Approximate values from a learned model for possibly hypothetical materials (not simulated directly)

When KNa2 (P-3m1) is calculated with ML-r²SCAN, the resistivity ρ at 300 K is 9 uOhm cm.

We ran an ML model of the study of a defect (r2SCAN, against HSE06's band edges) on C in an interstitial position in ordered Cd0.5Zn0.5Ga2S4 (#81) (remark: further charges may be stable) and found that its ΔE_f of the defect at midgap under optimal growth conditions for its formation is 4.1 eV.

When AlNTh2 (#194) is calculated with ML-r²SCAN, the shear modulus G is 43 GPa.

We ran ML-HSE06 with spin–orbit coupling on the In0.9375Ga0.0625As0.75P0.25/In0.5625Al0.3125Ga0.125As heterojunction, coherently strained to (001)-oriented In0.96Ga0.04P (remark: this method failed a lab check) and found that its VBM of In0.9375Ga0.0625As0.75P0.25 relative to In0.5625Al0.3125Ga0.125As is 0.2 eV.